ML-r2SCAN meta-GGA predicts that non-crystalline SiO2-Na2O (molar ratio 89.5:10.5) (remark: a learned potential made the glass) has a static relative permittivity of 4.77.

ML-r2SCAN with HSE06 band edges gives NbAl3/GaP(100) (remark: this method failed a lab check) an E_c − E_F at the interface of 1.00 eV.

ML-r2SCAN meta-GGA gives orthorhombic CdCl·H2O (No. 63) a m_e* of 0.38 m0.

ML-r2SCAN meta-GGA predicts that orthorhombic YCuGa (No. 62) has an ω_p of 3.66 eV.

ML-PBEsol+SOC predicts that monoclinic CaPr5Nd5Al10Pb (No. 13) has an electrical resistivity at 300 K of 120 μΩ-cm.

ML-HSE06 hybrid DFT gives Ca on Li's site in LiCaP (Pm) (remark: further charges may be stable) a donor level (0/1+) above E_v of 1.65 eV.

ML-r2SCAN meta-GGA predicts that a neutral barium monovacancy in tetragonal Ba4MnBi2 (No. 140) (Ba-rich) has a formation energy of 1.48 eV.

ML-r2SCAN meta-GGA predicts that the (111) surface of CoFe3 (Fm-3m) has a work function Φ of 4.01 eV.

ML-r2SCAN meta-GGA predicts that an orthorhombic PdRu2(101) slab (No. 71) has a work function Φ of 4.98 eV.

ML-r2SCAN with hybrid band edges gives an InP channel with an amorphous Ti0.7Ta0.3O1.56N0.39 dielectric (remark: a learned potential made the glass; this method failed a lab check) an electron barrier height of 1.07 eV.

ML-HSE06 hybrid DFT predicts that Ag2ZnSiS4 (P-1) has an estimated bandgap energy of 2.80 eV.

ML-r2SCAN+rVV10 with HSE06 band edges gives AgMg(110) on NaCl(110) (rock salt structure) an E_c − E_F at the interface of 2.06 eV.

ML-r2SCAN meta-GGA gives orthorhombic Nb4Fe2Si5 (No. 72) an ω_p of 1.87 eV.

ML-r2SCAN meta-GGA gives VPt2/Ge(110) an interfacial energy of 0.42 J m-2.

ML-DFT (PBEsol) gives the (332) surface of Ti9Mn2N11 (I422) a specific surface energy of 1.63 J m-2.

ML-r2SCAN with HSE06 band edges gives substitutional tungsten on the niobium site in monoclinic Sr2NbN3 (No. 15) (remark: further charges may be stable) an acceptor level (1-/0) above E_v of 3.07 eV.

ML-HSE06 hybrid DFT predicts that non-crystalline Si0.96Ta0.04O1.57N0.3 (remark: a learned potential made the glass) has an estimated band gap including tail states of 4.25 eV.

ML-r2SCAN+rVV10 gives non-crystalline In2O3/SnO2-doped ZnO (11.1 mol% In2O3 and 10 mol% SnO2) (remark: a learned potential made the glass) an energy of formation of -1.62 eV/atom.

ML-r2SCAN meta-GGA predicts that BiBO3 (P21) has a r2SCAN electronic dielectric constant of 4.11.

ML-r2SCAN with HSE06 band edges predicts that an indium interstitial in tetragonal Sr3In2O6 (No. 139) (in the growth that favours it most) (remark: further charges may be stable) has a formation energy (E_F = E_g/2) of 0.63 eV.

ML-r2SCAN meta-GGA predicts that orthorhombic LaTiNbO6 (No. 19) has a shear modulus of elasticity of 63 GPa.

ML-r2SCAN meta-GGA predicts that cubic TiAl2 (No. 225) has an electrical resistivity at 300 K of 19.2 μΩ-cm.

ML-PBEsol+U gives trigonal Li6MnV2O6 (No. 164) a high-frequency dielectric constant of 4.60.

ML-r2SCAN+rVV10 predicts that the (010) surface of NiPdAs4 (P21/c) has a specific surface energy of 1.20 J m-2.